These calculated values have been blurred a little, so none is exact.

Result for a defect pair of germanium on the lanthanum site and germanium on the lanthanum site in A-type La2O3, approximate HSE06 hybrid DFT level, binding energy (positive if they attract) (between neutral defects): about 2.4 eV.
The approximate r2SCAN+rVV10 with HSE06 band edges number for the electron barrier of ZrIr3(100)/Si(100) (remark: this method failed a lab check: a barrier's change between two metals on one substrate) is 0.49 eV.
Note on LaScO3/KTaO3, strained to BiSc0.75Lu0.25O3 (001): hole barrier from the first layer into the second with approximate dielectric-dependent hybrid+SOC is -0.10 eV.
The approximate HSE06 hybrid DFT data give the migration barrier (along [0 1 0]) for Si_i diffusion in θ-Al2O3 (C2/m, No. 12, charge state 0) as 0.02 eV.
Property: binding energy (positive if they attract) (between neutral defects); system: F on O's site next to a vacancy of In in bixbyite In2O3 (Ia-3); approximate HSE06 hybrid DFT value: about 1.4 eV.
Checked the approximate r2SCAN+rVV10 with HSE06 band edges electron barrier from the lower sheet into the upper for CF/MoxW1−xS2 (x = 0.25) bilayer and got about 0.0 eV.
We consider WTe2/WTeS bilayer (remark: this method failed a lab check: barrier for holes), for which the approximate r2SCAN+rVV10 with HSE06 band edges hole barrier from the lower sheet into the upper is about -0.60 eV.
In the case of a defect pair of calcium on the gallium site and silicon on the gallium site in beta-Ga2O3, the lowest energy found relative to the nearest pair (charge 0, 4.47 Å apart) from approximate r2SCAN meta-GGA is about 0.45 eV.
According to approximate r2SCAN+rVV10 with HSE06 band edges, the hole barrier from the lower sheet into the upper for GeS on PdS2 (remark: this method failed a lab check: barrier for holes) equals -0.62 eV.
The approximate r2SCAN meta-GGA functional places the energy relative to the main interface site (in place of Si, in the second atomic layer of Si0.5Ge0.5) for tellurium replacing germanium or silicon at the interface of Si0.5Ge0.5 grown on (001)-oriented germanium (at a coverage of 1.55 × 10¹⁴ atoms cm⁻²) (remark: the alloy is an ordered stand-in) at 0.13 eV.
Modelling the B-for-Ge substitution at plane 2, site 2 (4-fold coordinated by Ge) in a-Ti0.50Ge0.50-on-Ge contact sample 1 with approximate r2SCAN (Ansatz, unrelaxed, k points: 2), one finds that the shift of the electron barrier is about 0.4 eV.
